Estimated by a model fitted to DFT

Gd2BiO2(103) (I4/mmm)/Ir3Si4(100) (Pnma) stack by surrogate r²SCAN+rVV10 -> ideal work of separation 1.79 J/m2
ZrTe5(010) (Cmcm)/Ti2GaN(10-10) (P6_3/mmc) stack by surrogate r²SCAN+rVV10 -> ideal work of separation 0.71 J/m2
TiRu(110) (Pm-3m)/ScPtSb(110) (F-43m) stack by surrogate r²SCAN+rVV10 (remark: this method failed a lab check: work of separation) -> ideal work of separation 3.81 J/m2
RbI(100) (Fm-3m)/BN(0001) (P6_3/mmc) stack by surrogate r²SCAN+rVV10 -> ideal work of separation 0.23 J/m2
LiBr(110) (Fm-3m)/InGaN2(100) (Pmc2_1) [wurtzite (11-20)] stack by surrogate r²SCAN+rVV10 -> ideal work of separation 0.61 J/m2
Fm-3m Ac(111) on Pm-3m ZrRh3(110) by surrogate r²SCAN+rVV10 -> ideal work of separation 3.96 J/m2
P-3m1 Ti2O(01-11) on P42/mnm MoO2(101) by surrogate r²SCAN+rVV10 -> ideal work of separation 3.24 J/m2
Gd2BiO2(101) (I4/mmm)/Co2FeSi(111) (Fm-3m) stack by surrogate r²SCAN+rVV10 -> ideal work of separation 2.24 J/m2
Zn(0001) (P6_3/mmc)/Be(10-10) (P6_3/mmc) stack by surrogate r²SCAN+rVV10 -> ideal work of separation 2.01 J/m2
BeS(100) (F-43m)/SrSi6N8(100) (Imm2) stack by surrogate r²SCAN+rVV10 -> ideal work of separation 2.76 J/m2
Os(0001) (P6_3/mmc)/GaAs(111)B (F-43m) stack by surrogate r²SCAN+rVV10 (remark: this method failed a lab check: work of separation) -> ideal work of separation 2.66 J/m2
Pd3Sn(111) (Pm-3m)/Nb2AlC(0001) (P6_3/mmc) stack by surrogate r²SCAN+rVV10 -> ideal work of separation 4.24 J/m2
CaAgP(10-10) (P-62m)/NaBr(100) (Fm-3m) stack by surrogate r²SCAN+rVV10 -> ideal work of separation 0.55 J/m2
Ta2C(0001) (P-3m1)/NbIr3(100) (Pm-3m) stack by surrogate r²SCAN+rVV10 -> ideal work of separation 6.97 J/m2
Sr(001) deposited on C40-type VSi2(0001) by surrogate r²SCAN+rVV10 (remark: this method has passed no lab check, and failed one on pairs that react) -> ideal work of separation 1.4 J/m2
Tm(0001) (P6_3/mmc)/Co2AlSi2(0001) (P-3m1) stack by surrogate r²SCAN+rVV10 -> ideal work of separation 3.96 J/m2